We used a machine-learned model to estimate what the named method would give for every value below; these are not calculations or measurements. Some random noise has been added.

System: the B_i defect at the interface of Si(100) with an overlayer of a-Sc0.9Hf0.1O1.55 (remark: an idealized interface; a learned potential made the glass); functional: estimated r2SCAN; interfacial segregation energy: -3.0 eV.
For a system consisting of CuAu(101) bonded to Zr-ended ZrB2(0001) (aluminium diboride structure) with carbon at 1/2 monolayer coverage in between (remark: not checked against measurements), the estimated r2SCAN relaxed separation work is about 2.07 J/m2.
For a system consisting of a pair made of a lithium atom occupying a zinc lattice site and a titanium atom occupying a zinc lattice site in zincblende SZn (F-43m, No. 216), the estimated HSE06 E_bind for neutral defects (positive = bound) is 3.73 eV.
The estimated r2SCAN data give the energy of segregation (dopant at the optimal interface site minus dopant in the semiconductor) for an extra sulfur atom between lattice sites at the interface between Ta5Si3 and SiGe(100) (remark: an idealized interface) as -3.05 eV.
For the In(101)/NiSi(011) (MnP structure) stack with 1.18 ML of hydrogen between the layers (remark: this method has passed no lab check, and failed one on pairs that react), the relaxed film-substrate work of separation expected from estimated r2SCAN+rVV10 is 0.5 J/m2.
Estimated HSE06 | a single hydrogen interstitial trapped by a vacancy whose nearest neighbours include four Bi in diamond cubic Si | neutral-interstitial binding energy | about 0.66 eV
As for interstitial Cr next to interstitial Pd in zinc-blende GaP (F-43m), the binding energy Eb for neutral pair from neutral constituents (isolated defects minus complex) with estimated HSE06 comes out at 1.2 eV.
